crystal & symmetry & functional & m$_{e}$* [m0] \\
\hline
RbCsSiTeS$_{2}$ & C2/m, monoclinic & ML-r²SCAN+rVV10 & 1.20 \\
Mg$_{3}$H$_{9}$N$_{11}$O & Cmm2, orthorhombic & ML-r²SCAN+rVV10 & 1.73 \\